Estimates for ideal, clean interfaces

Formula, Method, Remark, Work of separation [J/m²]
AgCl (100) (Fm-3m)/CaHCl (001) (P4/nmm), surrogate r²SCAN+rVV10, -, 0.56
Im-3m W(100) on Fm-3m KBr(100), surrogate r²SCAN+rVV10, this method failed a lab check: work of separation, 0.59
RuP2 (010) (Pnnm)/CaSO4 (001) (Cmcm), surrogate r²SCAN+rVV10, -, 0.26
FeSe2 (010) (Pnnm)/MgTe2 (110) (Pa-3), surrogate r²SCAN+rVV10, -, 0.71
AuSn4 (010) (Ccce)/CoPt (101) (P4/mmm), surrogate r²SCAN+rVV10, -, 2.64
Cmcm TiSi2(021) on R-3c LaCuO3(10-14), surrogate r²SCAN+rVV10, -, 3.17
Hf2Si (101) (I4/mcm)/CaGa2As2 (10-14) (R-3m), surrogate r²SCAN+rVV10, this method failed a lab check: work of separation, 1.97
ZrNi3 (10-10) (P63/mmc)/Pd7Se4 (100) (P21212), surrogate r²SCAN+rVV10, -, 3.39
LaOBr (001) (P4/nmm)/ScN (100) (Fm-3m), surrogate r²SCAN+rVV10, -, 0.32
PtO2 (010) (Pnnm)/YScO3 (100) (Pnma), surrogate r²SCAN+rVV10, -, 2.01
P6/mmm TiB2(0001) on P-62m CaAgP(10-10), surrogate r²SCAN+rVV10, this method failed a lab check: work of separation, 3.56
Ni (110) (Fm-3m)/YSF (0001) (P63/mmc), surrogate r²SCAN+rVV10, this method failed a lab check: work of separation, 0.9
YB4 (100) (P4/mbm)/SnSe (100) (Pnma), surrogate r²SCAN+rVV10, this method failed a lab check: work of separation, 1.19
P4/mmm PdHg(101) on Fm-3m PtIn2(111), surrogate r²SCAN+rVV10, -, 1.68
Ag (111) (Fm-3m)/Ni3S2 (10-11) (R32), surrogate r²SCAN+rVV10, -, 1.4
P-3m1 SiTe2(0001) on P-3m1 Sc2C(10-10), surrogate r²SCAN+rVV10, -, 2.61
Nb (111) (Im-3m)/LaRh (010) (Cmcm), surrogate r²SCAN+rVV10, -, 2.47
LaSe (100) (Fm-3m)/LaOS (110) (Cmce), surrogate r²SCAN+rVV10, this method failed a lab check: work of separation, 1.56
P (010) (Cmce)/Ga4GeO8 (20-1) (C2/m), surrogate r²SCAN+rVV10, -, 0.26
RuAl2 (111) (Fddd)/KErTe2 (10-14) (R-3m), surrogate r²SCAN+rVV10, -, 0.94
ScGe2 (021) (Cmcm)/RbHoO2 (10-14) (R-3m), surrogate r²SCAN+rVV10, this method failed a lab check: work of separation, 0.7
TiAl (101) (P4/mmm)/MgBe2N2 (0001) (P-3m1), surrogate r²SCAN+rVV10, this method failed a lab check: work of separation, 2.09
TmOI (001) (P4/nmm)/Sr2ZnN2 (110) (I4/mmm), surrogate r²SCAN+rVV10, -, 0.36
Ir(001) on Mo-ended MoB2(0001) (rhombohedral MoB2 structure), surrogate r²SCAN+rVV10, "this method has passed no lab check, and failed one on pairs that react", 6.56
Pd (001)/C49-type TiSi2 (001), surrogate r²SCAN+rVV10, "this method has passed no lab check, and failed one on pairs that react", 4.7
Pm (0001) (P63/mmc)/TiAl (101) (P4/mmm), surrogate r²SCAN+rVV10, -, 2.66
TiAl3 (112) (I4/mmm)/Nb3Sn (110) (Pm-3n), surrogate r²SCAN+rVV10, -, 4.06
ZnSb (100) (Pbca)/BaMoO4 (001) (I41/a), surrogate r²SCAN+rVV10, -, 0.22
YNi2 (111) (Fd-3m)/BaZrO3 (100) (Pm-3m), surrogate r²SCAN+rVV10, this method failed a lab check: work of separation, 2.37
Sr (111)/LaAlO3 (10−14), surrogate r²SCAN+rVV10, this method failed a lab check: a work of adhesion's change between two substrates, 1
Hf5Ge3 (10-10) (P63/mcm)/SrTiO3 (110) (Pm-3m), surrogate r²SCAN+rVV10, this method failed a lab check: work of separation, 2.71
SrSn2As2 (0001) (R-3m)/TiSi (001) (Pnma), surrogate r²SCAN+rVV10, -, 1.09